A fitted model's guesses for possibly hypothetical materials

- lutetium-arsenic-phosphorus-sulfur glass (29 at.% Lu, 26 at.% As, 4 at.% P and 41 at.% S): ML-r²SCAN (remark: a learned potential made the glass) εs 15.9
- chromium-silicon-boron-nitrogen glass (17 at.% Cr, 31 at.% Si, 24 at.% B and 28 at.% N, 2.865 g/cc): ML-r²SCAN (remark: a learned potential made the glass) εs 14.3
- germanium-silicon-tellurium-sulfur glass (31 at.% Ge, 17 at.% Si, 14 at.% Te and 38 at.% S): ML-r²SCAN (remark: a learned potential made the glass) εs 12.7
- germanium-antimony-selenium glass (20 at.% Ge, 24 at.% Sb and 56 at.% Se): ML-r²SCAN (remark: a learned potential made the glass) εs 19.9